Estimated by a model fitted to DFT

{"formula": "interface between Be (0001) and fluorite-type CaF2 (111)", "xc": "ML-estimated r2SCAN+rVV10", "remark": "this method failed a lab check: a work of adhesion's change between two substrates", "work of separation [J m⁻²]": 0.4}
{"formula": "tetragonal Ta4N5 (001)/hexagonal NbN (10-12) junction", "xc": "ML-estimated r2SCAN+rVV10", "work of separation [J m⁻²]": 4}
{"formula": "cubic SrCl2 (111)/trigonal Mg4Ta2O9 (0001) junction", "xc": "ML-estimated r2SCAN+rVV10", "work of separation [J m⁻²]": 0.8}
{"formula": "delafossite PtCoO2 (0001)/cubic Cs2PbCl6 (100) junction", "xc": "ML-estimated r2SCAN+rVV10", "remark": "this method failed a lab check: work of separation", "work of separation [J m⁻²]": 0.7}